# Learned estimates of DFT results (not calculations)

Q: What does ML-r2SCAN with HSE06 band edges give for the HfRh3/α-Ga2O3(0001) interface (remark: this method failed a lab check)?
A: The electron barrier is 0.55 eV.

Q: What does ML-r2SCAN with HSE06 band edges give for the YRh/GaP(100) interface (remark: this method failed a lab check)?
A: The electron barrier is 0.89 eV.

Q: What does ML-r2SCAN with HSE06 band edges give for the TiZn2/Ge(110) interface (remark: this method failed a lab check)?
A: The electron barrier is 0.46 eV.

Task: estimate the ML-r2SCAN with HSE06 band edges result for the Mg2La/ZnSe(110) interface (remark: this method failed a lab check).
Answer: electron barrier 0.38 eV

Task: estimate the ML-r2SCAN with HSE06 band edges result for the Rh2Sb/GaN(10-10) interface (remark: this method failed a lab check).
Answer: electron barrier 1.46 eV

Task: estimate the ML-r2SCAN with HSE06 band edges result for the Pt2Ga3/Si(111) interface, with segregated Sn (remark: this method failed a lab check).
Answer: electron barrier 0.65 eV

Q: What does ML-r2SCAN with HSE06 band edges give for the MgEr/Si(100) interface (remark: this method failed a lab check; 4f levels left out)?
A: The electron barrier is 0.09 eV.

Task: estimate the ML-r2SCAN with HSE06 band edges result for In on β-Ga2O3(-201) (remark: this method failed a lab check).
Answer: electron barrier 0.50 eV

Task: estimate the ML-r2SCAN with HSE06 band edges result for the YRh/InP(110) interface (remark: this method failed a lab check).
Answer: electron barrier 0.15 eV

Q: What does ML-r2SCAN with HSE06 band edges give for the YAu/4H-SiC(000-1) interface (remark: this method failed a lab check)?
A: The electron barrier is 1.79 eV.

Q: What does ML-r2SCAN with HSE06 band edges give for the Zr5Te4/O-terminated diamond(110) interface (remark: this method failed a lab check)?
A: The electron barrier is 3.03 eV.

Task: estimate the ML-r2SCAN with HSE06 band edges result for the YIn/InGaAs2(001) interface (remark: this method failed a lab check).
Answer: electron barrier -0.39 eV

Task: estimate the ML-r2SCAN with HSE06 band edges result for the LaSn3/diamond(111) interface (remark: this method failed a lab check).
Answer: electron barrier 4.07 eV

Task: estimate the ML-r2SCAN with HSE06 band edges result for the NbCrN/6H-SiC(0001) interface (remark: this method failed a lab check).
Answer: electron barrier 1.04 eV

Q: What does ML-r2SCAN with HSE06 band edges give for the Gd3Si5/c-BN(001) interface (remark: this method failed a lab check; 4f levels left out)?
A: The electron barrier is 3.37 eV.

Q: What does ML-r2SCAN with HSE06 band edges give for the ZrRh3/Ga2AsP(110) interface (remark: this method failed a lab check)?
A: The electron barrier is 1.01 eV.

Q: What does ML-r2SCAN with HSE06 band edges give for the VZn3/α-Ga2O3(0001) interface (remark: this method failed a lab check)?
A: The electron barrier is 1.01 eV.

Task: estimate the ML-r2SCAN with HSE06 band edges result for the CrSi/GaN(000-1) interface (remark: this method failed a lab check).
Answer: electron barrier 0.18 eV

Q: What does ML-r2SCAN with HSE06 band edges give for the WN/Si(100) interface, with segregated W (remark: this method failed a lab check)?
A: The electron barrier is 0.41 eV.

Q: What does ML-r2SCAN with HSE06 band edges give for V2AlC on CdTe(001) (remark: this method failed a lab check)?
A: The electron barrier is 0.34 eV.

Q: What does ML-r2SCAN with HSE06 band edges give for the Ti3Ga/c-BN(110) interface (remark: this method failed a lab check)?
A: The electron barrier is 3.33 eV.

Q: What does ML-r2SCAN with HSE06 band edges give for the CuTe/ZnO(0001) interface (remark: this method failed a lab check)?
A: The electron barrier is -0.53 eV.

Q: What does ML-r2SCAN with HSE06 band edges give for the Pt2Si/6H-SiC(000-1) interface (remark: this method failed a lab check)?
A: The electron barrier is 0.95 eV.

Q: What does ML-r2SCAN with HSE06 band edges give for the VSi2/GaN(10-10) interface (remark: this method failed a lab check)?
A: The electron barrier is 0.66 eV.

Task: estimate the ML-r2SCAN with HSE06 band edges result for the TiAl3/3C-SiC(110) interface (remark: this method failed a lab check).
Answer: electron barrier 0.57 eV

Task: estimate the ML-r2SCAN with HSE06 band edges result for the ScIn3/β-Ga2O3(010) interface (remark: this method failed a lab check).
Answer: electron barrier 0.07 eV

Q: What does ML-r2SCAN with HSE06 band edges give for the ScAg4/ZnO(000-1) interface (remark: this method failed a lab check)?
A: The electron barrier is 0.34 eV.

Q: What does ML-r2SCAN with HSE06 band edges give for the TiC/SiGe(110) interface (remark: this method failed a lab check)?
A: The electron barrier is 0.59 eV.

Q: What does ML-r2SCAN with HSE06 band edges give for the CuAl2/GaN(000-1) interface (remark: this method failed a lab check)?
A: The electron barrier is 0.45 eV.

Q: What does ML-r2SCAN with HSE06 band edges give for the NbSn2/diamond(110) interface (remark: this method failed a lab check)?
A: The electron barrier is 4.27 eV.

Task: estimate the ML-r2SCAN with HSE06 band edges result for the YPb2/β-Ga2O3(-201) interface (remark: this method failed a lab check).
Answer: electron barrier -0.22 eV

Task: estimate the ML-r2SCAN with HSE06 band edges result for the TiGa3/InP(100) interface (remark: this method failed a lab check).
Answer: electron barrier 0.31 eV